These calculated values have been blurred a little, so none is exact

[approximate hybrid DFT (HSE06)] hafnium oxide HfO2 (space group Pca21), vacancy-Ti pair (V_{Hf}–Ti_{Hf}) (remark: Ti_Hf–v_Hf(-6) may not be converged; Ti_Hf–v_Hf can rearrange into a lower defect; v_Hf(-4) may not be converged; v_Hf can rearrange into a lower defect): binding energy (positive if they attract) (Ti_Hf(-2) + v_Hf(-4) → Ti_Hf–v_Hf(-6)) = -0.62 eV
[approximate hybrid DFT (HSE06)] gallium nitride GaN, vacancy-In pair (V_{Ga}–In_{Ga}) (remark: In_Ga–v_Ga can rearrange into a lower defect): binding energy (positive if they attract) (between neutral defects) = -0.25 eV
[approximate hybrid DFT (HSE06)] α-Al2O3, H-Ga pair (H_{i}–Ga_{Al}) (remark: Ga_Al–H_i(-3) has rearranged away from the named sites; some electrons of Ga_Al–H_i(-3) may be the host's own; some electrons of Ga_Al(-2) may be the host's own): binding energy (positive if they attract) (Fermi level at the conduction band's bottom) = -0.2 eV
[approximate hybrid DFT (HSE06)] monoclinic Ga2O3, Li-Be pair (Li_{Ga}–Be_{Ga}): binding energy (positive if they attract) (between neutral defects) = 0.54 eV
[approximate hybrid DFT (HSE06)] alpha-quartz SiO2, Li-Mg pair (Li_{i}–Mg_{Si}): binding energy (positive if they attract) (Mg_Si(-1) + Li_i(+1) → Mg_Si–Li_i(0)) = 1.95 eV
[approximate hybrid DFT (HSE06)] 4H-SiC (space group P63mc), O on C's site next to Si on C's site: binding energy (positive if they attract) (Fermi level at the conduction band's bottom) = 1.74 eV
[approximate hybrid DFT (HSE06)] ordered Hf0.5Zr0.5O2 (space group Pc), vacancy-F pair (V_{O}–F_{O}), long-range-ordered alloy: binding energy (positive if they attract) (Fermi level at mid-gap) = -0.33 eV
[approximate hybrid DFT (HSE06)] rutile GeO2, H-Ga pair (H_{i}–Ga_{Ge}): binding energy (positive if they attract) (between neutral defects) = 4.91 eV
[approximate hybrid DFT (HSE06)] monoclinic ZrO2, F-Nb pair (F_{i}–Nb_{Zr}) (remark: Nb_Zr–F_i can rearrange into a lower defect; the host may rearrange around F_i(0); F_i can rearrange into a lower defect): binding energy (positive if they attract) (between neutral defects) = 2.9 eV
[approximate hybrid DFT (HSE06)] Si, vanadium interstitial defect neighboring a substitutional Au dopant: binding energy (positive if they attract) (Au_Si(-1) + vanadium_i(+1) → Au_Si–vanadium_i(0)) = 1.77 eV
[approximate hybrid DFT (HSE06)] BN (space group F-43m), Be-Be pair (Be_{B}–Be_{B}) (remark: a level of Be_B–Be_B(0) may be missing): binding energy (positive if they attract) (between neutral defects) = 0.92 eV
[approximate hybrid DFT (HSE06)] indium gallium zinc oxide InGaZnO4 (space group P2/m), N-Mg pair (N_{O}–Mg_{Zn}), long-range-ordered alloy (remark: Mg_Zn–N_O(+4) has rearranged away from the named sites; Mg_Zn–N_O(+4) may not be converged; N_O(+4) may not be converged): binding energy (positive if they attract) (Mg_Zn(0) + N_O(+4) → Mg_Zn–N_O(+4)) = -0.79 eV
[approximate hybrid DFT (HSE06)] C (space group Fd-3m), Si-Si pair (Si_{C}–Si_{C}): binding energy (positive if they attract) (between neutral defects) = -3 eV
[approximate hybrid DFT (HSE06)] cubic Y2O3 (space group Ia-3), Hf-F pair (Hf_{Y}–F_{O}): binding energy (positive if they attract) (F_O(+1) + Hf_Y(+1) → F_O–Hf_Y(+2)) = -0.35 eV